Values estimated by a neural network for materials that may not exist (not calculations).

- GaAl₃AsS₄ (#8): ML-r²SCAN enthalpy of formation -0.94 eV per atom
- ordered Sn₀.₅Ge₀.₅TePdO₆ (#1): ML-r²SCAN effective mass of a hole (m*h) 6.4 mₑ
- amorphous germanium-arsenic-sulfur (12 at.% Ge, 22 at.% As and 66 at.% S): an ML model of a learned potential specific mass 2.66 g/cm3
- TiBa₃Te₅ (#44): ML-r2SCAN+rVV10 predicted electronic band gap 0.20 eV
- NaTaO₃–PbHfO₃ heterointerface on a (001) SrHf₀.₂₅Sn₀.₇₅O₃ substrate: an ML model of a dielectric-dependent hybrid + spin-orbit coupling (remark: this method failed a lab check) conduction band offset Ec(PbHfO₃) − Ec(NaTaO₃) 0.30 eV
- Be₈Li₃P₇ (#35), Ge substituting for P, optimal growth conditions for forming the defect: ML-r2SCAN+rVV10 with HSE06 band edges (remark: further charges may be stable) formation energy (EF = Eg/2) 0.66 eV
- Mo₂AgCaO₈ (#4): ML-HSE06 predicted electronic band gap 1.80 eV
- As (#166), dilute Pt impurity: ML-r2SCAN+rVV10 solution energy relative to the elemental solute 0.01 eV
- Pr₂O₂Te (#139), antisite Te on the O sublattice, optimal growth conditions for forming the defect: ML-r2SCAN with HSE06 band edges (remark: further charges may be stable) formation energy (EF = Eg/2) 4.46 eV
- ScFeSe₃ (#11): ML-HSE06 electronic part of the relative permittivity (εel) 9.1
- Mn₆ZnBa₈O₂₀ (#1): ML-r2SCAN+U predicted electronic band gap 1.90 eV
- BaTiSe₃ bilayer: ML-r2SCAN+rVV10 (remark: this method failed a lab check) reversible work of separation per unit interface area 0.332 J m-2